Task: estimate the ML-DFT-r2SCAN result for monoclinic LaSc15Ta16O64 [C2, No. 5].
Answer: κL (avg., isotopically pure, 300 K, r2SCAN-BTE) 3.9 W m-1 K-1

Task: estimate the ML-DFT-r2SCAN result for the (11-24) surface plane of hexagonal SrVGe3 [P6_3/mmc, No. 194].
Answer: F adsorption energy (r2SCAN) -2.05 eV

Task: estimate the ML-r2SCAN+U result for the (0 1 1) surface plane of monoclinic Na2Zn2O3 [P2_1/c, No. 14] (from the bulk band edges).
Answer: ionization potential (IP) 4.14 eV

Task: estimate the ML-DFT-r2SCAN result for the (0 1 0) surface plane of monoclinic SrHfV2O8 [C2/m, No. 12] (from the bulk band edges).
Answer: ionization potential (IP) 8.21 eV

Q: What does ML-r2SCAN with hybrid band edges give for amorphous Si0.7La0.3O1.13P0.48/4H-SiC (remark: a learned potential made the glass; this method failed a lab check)?
A: The conduction band lineup (Si0.7La0.3O1.13P0.48 measured from 4H-SiC) is 1.71 eV.

Task: estimate the ML-DFT-r2SCAN result for cubic ScNiCu2 [P-43m, No. 215].
Answer: B0 133 GPa

Q: What does ML-DFT-r2SCAN give for the (1 0 1) surface plane of orthorhombic Mg40CdZn7N32 [Imm2, No. 44]?
A: The ionization potential (IP) is 3.56 eV.

Task: estimate the ML-DFT-r2SCAN result for tetragonal MnScHf2N4 [P4/mmm, No. 123].
Answer: estimated band gap 0.00 eV

Q: What does ML-r2SCAN+rVV10 give for monoclinic S8H13NO6 [P2_1, No. 4]?
A: The hole effective mass mp* is 8.6 m_0.

Task: estimate the ML-r2SCAN+rVV10 result for monolayer PdS2 on Ir(111).
Answer: unrelaxed separation energy per unit area 1.95 J m⁻²

Task: estimate the ML-r2SCAN+U result for monoclinic Dy6Sc2Mn3Ge3O21 [P2_1/m, No. 11].
Answer: CBM effective mass 0.56 m_0

Q: What does ML-r2SCAN+rVV10 give for orthorhombic La2InGaSe5 [Cmc2_1, No. 36]?
A: The enthalpy of formation is -1.53 eV per atom.

Q: What does ML-r2SCAN+rVV10 give for tetragonal Lu2BeCd2S6 [I4_1/acd, No. 142]?
A: The estimated band gap is 2.04 eV.

Q: What does ML-DFT-r2SCAN give for the NbAu2–InAlP2(110) interface?
A: The interface energy E_int is 1.03 J m⁻².

Q: What does ML-RPBE give for the (1 0 0) surface plane of cubic Mo3In [Pm-3n, No. 223]?
A: The adsorption energy of atomic nitrogen at the GGA-RPBE level is -1.33 eV.

Task: estimate the ML-r2SCAN+rVV10 result for the (0 0 1) surface plane of orthorhombic K3Mn2H2F5 [Immm, No. 71].
Answer: ionization potential (IP) 3.14 eV